Estimates, from a fitted model

Columns: ML-estimated bandgap [eV]; ML-estimated volume per atom [Å³ per atom]; ML-estimated shear modulus [GPa]
Na0.16K0.84AsSe2 | 1.91 29 9
Ba3Sb0.9P0.1N | 1.05 33 16
Bi2Cu2Cs2Te5 | 0.48 35 12
Sr2As1.8Sb0.2S5 | 2.10 25 18
TiTmCsSe4 | 1.11 30 15
Fd-3m KSr2CI3N2 | 3.91 29 10
Bi0.94Sm0.06PO4 | 4.04 13.4 40
Cs0.12Rb0.88SnI3 | 1.56 43 6.9
GaAl4CsTe8 | 1.89 34 13
La1.42Bi0.58S3 | 1.46 24 32
Ta0.95Nb0.05VSe2O7 | 2.56 13.8 37
EuLu2Te4 | 1.18 33 22
Pca21 Rb0.4K3.6Nb2S11 | 2.30 26 10
Sr4DyFe3O10 | 2.20 13.8 55
Zn0.9Mn0.1Te | 2.29 28 21
Co0.05Hg0.95S | 1.58 24 14